Machine-learning estimates, not calculations

MgBr2(0001) with a Mo3Ga(110) overlayer was studied in estimated r²SCAN+rVV10 (remark: this method failed a lab check: work of separation), where its work of separation equals 0.51 J/m².
Zr5Te4(100) with a Cu3Au(110) overlayer was studied in estimated r²SCAN+rVV10, where its work of separation equals 1.29 J/m².
Within estimated r²SCAN+rVV10, TiAl(110) with a TmAu(110) overlayer is found to have a work of separation of 2.38 J/m².
Within estimated r²SCAN+rVV10, LaP(100) with a BiOI(001) overlayer is found to have a work of separation of 0.38 J/m².
Within estimated r²SCAN+rVV10, BaWO4(001) with a NaLuS2(10-14) overlayer is found to have a work of separation of 0.92 J/m².
WB2(0001) with a PtTe2(0001) overlayer was studied in estimated r²SCAN+rVV10, where its work of separation equals 2.13 J/m².
Within estimated r²SCAN+rVV10, F-43m AlSb(111)B on Fm-3m RaF2(111) is found to have a work of separation of 0.92 J/m².
Within estimated r²SCAN+rVV10, CdCl2(0001) with a Rb2Te(111) overlayer is found to have a work of separation of 0.18 J/m².
Within estimated r²SCAN+rVV10, TiSb2(112) with a Ti2N(210) overlayer is found to have a work of separation of 2.92 J/m².
Within estimated r²SCAN+rVV10, HfSiO4(101) with a Rh(110) overlayer (remark: this method failed a lab check: work of separation) is found to have a work of separation of 1.68 J/m².
Within estimated r²SCAN+rVV10, TaN(10-10) [P-6m2] with a Ta2Si(101) overlayer is found to have a work of separation of 3.44 J/m².
c-BN(100) with a Li(110) overlayer was studied in estimated r²SCAN+rVV10 (remark: this method failed a lab check: work of separation), where its work of separation equals 2.58 J/m².
TaN(11-20) [P-62m] with a WN(10-10) overlayer was studied in estimated r²SCAN+rVV10, where its work of separation equals 2.93 J/m².
Within estimated r²SCAN+rVV10, Ta5N6(0001) with a PrHg(111) overlayer is found to have a work of separation of 3.22 J/m².
LaGa2(0001) with a Cs(111) overlayer was studied in estimated r²SCAN+rVV10, where its work of separation equals 1.03 J/m².
Within estimated r²SCAN+rVV10, Pt2Si(101) with an Au(110) overlayer is found to have a work of separation of 2.4 J/m².
BiFeO3(11-20) with a LaCu2(10-11) overlayer was studied in estimated r²SCAN+rVV10 (remark: this method failed a lab check: work of separation), where its work of separation equals 2.61 J/m².
Within estimated r²SCAN+rVV10, P-421c Pd4Se(110) on P63/mmc Ti2AlN(0001) is found to have a work of separation of 5.25 J/m².
Within estimated r²SCAN+rVV10, Fm-3m Ni(111) on P6/mmm TiB2(0001) is found to have a work of separation of 5.7 J/m².
Within estimated r²SCAN+rVV10, YH2(111) with an Ag(111) overlayer is found to have a work of separation of 1.56 J/m².
LaMg(111) with a monoclinic MoO2(010) overlayer was studied in estimated r²SCAN+rVV10, where its work of separation equals 3.39 J/m².
Fm-3m Mg2Si(111) on Pm-3m SrTiO3(110) was studied in estimated r²SCAN+rVV10, where its work of separation equals 1.07 J/m².
Mo5Ge3(110) with a Sm(0001) overlayer was studied in estimated r²SCAN+rVV10, where its work of separation equals 3.45 J/m².
Within estimated r²SCAN+rVV10, Hf2S(10-12) with an Os(10-10) overlayer is found to have a work of separation of 4.8 J/m².